# Output of a DFT surrogate for known or invented materials

Task: estimate the ML-r2SCAN+rVV10 result for the Ta₂O₅(100)/Ni(111) interface (remark: this method failed a lab check).
Answer: separation work 1.23 J m-2

Task: estimate the ML-r2SCAN+rVV10 result for Rh(111) on ZnTiO3(10−14) (ilmenite structure) (remark: this method failed a lab check).
Answer: separation work 1.50 J m-2

Task: estimate the ML-r2SCAN+rVV10 result for the Sc₂O₃(110)/Ag(111) interface (remark: this method failed a lab check).
Answer: separation work 0.82 J m-2

Q: What does ML-r2SCAN+rVV10 give for the Hf-terminated SrHfO₃(101)/Bi(0001) interface (remark: this method failed a lab check)?
A: The separation work is 0.45 J m-2.

Q: What does ML-r2SCAN+rVV10 give for the C49-structured TiSi₂(001)/TiN(001) interface (remark: this method failed a lab check)?
A: The separation work is 1.74 J m-2.

Q: What does ML-r2SCAN+rVV10 give for the Ru-terminated RuSi(111)/Bi(0001) interface (remark: this method failed a lab check)?
A: The separation work is 1.28 J m-2.

Task: estimate the ML-r2SCAN+rVV10 result for the O-terminated PdCoO₂(0001)/Rh(111) interface (remark: this method failed a lab check).
Answer: separation work 3.14 J m-2

Task: estimate the ML-r2SCAN+rVV10 result for the Ca-terminated CaZrO₃(010)/Pt(111) interface (remark: this method failed a lab check).
Answer: separation work 1.33 J m-2

Q: What does ML-r2SCAN+rVV10 give for Pb(111) on KBr(110) (rock salt structure) (remark: this method failed a lab check)?
A: The separation work is 0.26 J m-2.

Q: What does ML-r2SCAN+rVV10 give for the W₅Si₃(101)/Sc(0001) interface (remark: this method failed a lab check)?
A: The separation work is 4.03 J m-2.

Q: What does ML-r2SCAN+rVV10 give for the Sr₂TiO₄(001)/W(110) interface (remark: this method failed a lab check)?
A: The separation work is 1.38 J m-2.

Task: estimate the ML-r2SCAN+rVV10 result for the Mo₂C(110)/Co(0001) interface (remark: this method failed a lab check).
Answer: separation work 4.07 J m-2

Q: What does ML-r2SCAN+rVV10 give for the Nb₂C(0001)/Ni(001) interface (remark: this method failed a lab check)?
A: The separation work is 5.46 J m-2.

Task: estimate the ML-r2SCAN+rVV10 result for the Y₂SiO₅(1̄11)/CoAl(110) interface (remark: this method failed a lab check).
Answer: separation work 1.19 J m-2

Task: estimate the ML-r2SCAN+rVV10 result for RuAl(110) on MoN-ended MoN(11−20) (δ-MoN structure) (remark: this method failed a lab check).
Answer: separation work 3.83 J m-2

Q: What does ML-r2SCAN+rVV10 give for the Si-terminated RuSi(111)/Pb(001) interface (remark: this method failed a lab check)?
A: The separation work is 1.46 J m-2.